Compound	Theory	Remark	Work of interfacial separation [J m⁻²]
Pm-3m NiAl(110) on P-4m2 AlInAs2(100) [zincblende (110)]	ML-r2SCAN+rVV10	this method failed a lab check	1.6
ZnS(111)B (F-43m) on a GeO2(110) (P42/mnm) substrate	ML-r2SCAN+rVV10	this method failed a lab check	0.7
PdSi(101) (Pnma) on a K3P(0001) (P63/mmc) substrate	ML-r2SCAN+rVV10	this method failed a lab check	1.0
P2/c ScNbO4(010) on Fm-3m BaF2(111)	ML-r2SCAN+rVV10	this method failed a lab check	0.9